Surrogate-model predictions

CuAl2-structured Mo<sub>2</sub>B(101) covered by Pd(001)
functional: surrogate r2SCAN+rVV10
remark: this method has passed no lab check, and failed one on pairs that react
interface separation energy: 4.82 J/m2

TiB<sub>2</sub>(10-11)/Ir<sub>3</sub>Ge<sub>7</sub>(100)
functional: surrogate r2SCAN+rVV10
work of separation per unit area: 2.66 J/m2

Fe2P-structured Pd<sub>2</sub>Si(11−21) covered by Zr(0001)
functional: surrogate r2SCAN+rVV10
remark: this method has passed no lab check, and failed one on pairs that react
interface separation energy: 3.86 J/m2

Cs<sub>2</sub>HgO<sub>2</sub>(001)/Te(10-10)
functional: surrogate r2SCAN+rVV10
work of separation per unit area: 0.27 J/m2

TaC(100)/Rb<sub>2</sub>PtS<sub>2</sub>(001)
functional: surrogate r2SCAN+rVV10
remark: this method failed a lab check: work of separation
work of separation per unit area: 0.43 J/m2

Be(0001)/Ti(10-11)
functional: surrogate r2SCAN+rVV10
work of separation per unit area: 3.97 J/m2

rock salt-structured NaF(110) covered by Cu(111)
functional: surrogate r2SCAN+rVV10
remark: this method failed a lab check: a work of adhesion's change between two substrates
interface separation energy: 0.54 J/m2

Pt<sub>2</sub>Ge(11-21)/KAgO(101)
functional: surrogate r2SCAN+rVV10
remark: this method failed a lab check: work of separation
work of separation per unit area: 1.34 J/m2

Ti<sub>3</sub>Al(10-10)/K<sub>2</sub>PtS<sub>2</sub>(011)
functional: surrogate r2SCAN+rVV10
remark: this method failed a lab check: work of separation
work of separation per unit area: 1.34 J/m2

FeNi<sub>3</sub>(100)/Co<sub>2</sub>MnGe(111)
functional: surrogate r2SCAN+rVV10
work of separation per unit area: 4.96 J/m2

Sc<sub>5</sub>Ge<sub>3</sub>(0001)/TaB<sub>2</sub>(0001)
functional: surrogate r2SCAN+rVV10
work of separation per unit area: 3.59 J/m2

BiGaO<sub>3</sub>(001)/Ta<sub>3</sub>N<sub>5</sub>(110)
functional: surrogate r2SCAN+rVV10
work of separation per unit area: 1.53 J/m2

Co<sub>2</sub>B(110)/CaAgAs(10-10)
functional: surrogate r2SCAN+rVV10
remark: this method failed a lab check: work of separation
work of separation per unit area: 2.93 J/m2

ThNi<sub>2</sub>(10-10)/PtSn(10-10)
functional: surrogate r2SCAN+rVV10
work of separation per unit area: 3.01 J/m2

P63/mmc Ru(10-11) on P63mc BeO(0001)A
functional: surrogate r2SCAN+rVV10
remark: this method failed a lab check: work of separation
work of separation per unit area: 2.06 J/m2

Fm-3m CaF2(110) on Fm-3m GeTe(100)
functional: surrogate r2SCAN+rVV10
work of separation per unit area: 0.29 J/m2